Output of a DFT surrogate for possibly hypothetical materials (not simulated directly):

According to ML-r²SCAN, Cd$_5$TeSe$_4$ [#119] has an electronic part of the relative permittivity at the r²SCAN level of 6.80.
According to ML-r²SCAN, Y$_3$ScIn$_2$Sb$_2$O$_{14}$ [#15] has an estimated band gap of 3.32 eV.
At the ML-r²SCAN level, Ca$_3$Eu$_{12}$Ni$_5$N$_{15}$ [#3] shows a bulk modulus of 96 GPa.
At the ML-r²SCAN level, CaAu$_5$ [#216] shows a plasma energy ħω_p of 4.53 eV.
At the ML-r2SCAN+rVV10 with HSE06 band edges level, cubic InP(110) grown on cubic CaSe(100), lattice match 2 shows a band offset VBM(InP) − VBM(CaSe) of 0.40 eV.
At the ML-r²SCAN level, the a-SiO$_2$/a-HfO$_2$ heterostructure with a ternary oxide interlayer of 50 cation% Sn and 50 cation% Mg at a cation sheet density of 10.9×10¹⁴ cm⁻² (remark: a learned potential made the glass; this method failed a lab check; the HfO2 is largely crystalline) shows a Vth change of -0.170 V.
According to an ML model of a learned potential, glassy Te$_{0.73}$Se$_{0.15}$Sb$_{0.12}$ has a density ρ of 5.78 g/cc.
According to ML-r2SCAN+U, LiSnMoF$_6$ [#163] has an electron band mass of 1.00 m₀.